Predictions of a model fitted to DFT (not simulated directly).

According to ML-r2SCAN meta-GGA, Sn₂SiS₄ (Pnma) has an electronic permittivity by r2SCAN of 7.34. At the ML-r²SCAN+U and HSE06 level, Mn₂Cr₆Fe₆O₂₉ (P1̄) shows an electronic permittivity of 4.59. At the ML-r²SCANh level, TbNaTe₂ (P4̄2₁m) shows an electronic permittivity of 6.69. At the ML-r2SCAN meta-GGA level, GeMoO4 (P3121) shows an electronic permittivity by r2SCAN of 3.64.